CaPtV₂O₈ (P3̄, #147); ML-DFT (r2SCAN); predicted volume deformation potential of the band gap aV: -0.32 eV
CdMgPb₂O₆ (Imm2, #44); ML-DFT (r2SCAN); predicted volume deformation potential of the band gap aV: -2.39 eV